PdTe₂(0001)/BeO(10-10) interface, fit 2 / ML-r²SCAN+rVV10 with HSE06 band edges (remark: this method failed a lab check) / electron barrier 5.58 eV
Sc₅Si₃(10-10)/ThS₂(001) interface / ML-r²SCAN+rVV10 with HSE06 band edges (remark: this method failed a lab check) / electron barrier -0.09 eV
CuSe₂(010)/ThCl₄(001) interface / ML-r²SCAN+rVV10 with HSE06 band edges (remark: this method failed a lab check) / electron barrier 2.39 eV
RuAl(111)/ZnPdF₆(01-12) interface / ML-r²SCAN+rVV10 with HSE06 band edges (remark: this method failed a lab check) / electron barrier 0.64 eV
P6/mmm BaAg5(11-21) on P41212 SiO2(100), fit 4 / ML-r²SCAN+rVV10 with HSE06 band edges (remark: this method failed a lab check) / electron barrier 2.97 eV
Im-3m Ta(100) on P4/nmm BaHI(001) / ML-r²SCAN+rVV10 with HSE06 band edges (remark: this method failed a lab check) / electron barrier 0.64 eV
Nb(110)/GaP(110) interface / ML-r²SCAN+rVV10 with HSE06 band edges (remark: this method failed a lab check) / electron barrier 1.02 eV
Ni₃S₂(01-12)/hexagonal CdS(10-10) interface / ML-r²SCAN+rVV10 with HSE06 band edges (remark: this method failed a lab check) / electron barrier 0.48 eV
Fm-3m Au(111) on P42/mnm ZnF2(100), fit 4 / ML-r²SCAN+rVV10 with HSE06 band edges (remark: this method failed a lab check) / electron barrier 1.35 eV
Au(110)/CaO(100) interface, fit 2 / ML-r²SCAN+rVV10 with HSE06 band edges (remark: this method failed a lab check) / electron barrier 3.10 eV
TiAl₃(101)/BaZrO₃(100) interface / ML-r²SCAN+rVV10 with HSE06 band edges (remark: this method failed a lab check) / electron barrier 0.79 eV
Mo₃Ga(100)/YPtSb(110) interface / ML-r²SCAN+rVV10 with HSE06 band edges (remark: this method failed a lab check) / electron barrier 0.71 eV